In2Ga3SiTe3S [Cm] by ML-DFT-HSE06 → predicted energy gap 1.17 eV
crystalline NbWC$_2$/HfO$_2$ gate stack by ML-DFT-r2SCAN (remark: a learned potential made the glass; this method failed a lab check) → effective work function 4.17 eV
W$_2$LuN$_3$ [P6$_3$/mmc, hexagonal] by ML-DFT-r2SCAN → formation enthalpy -0.82 eV/atom
ZrMg$_6$Sc(201) [P4/mmm, tetragonal] by ML-DFT-r2SCAN → electron work function 3.66 eV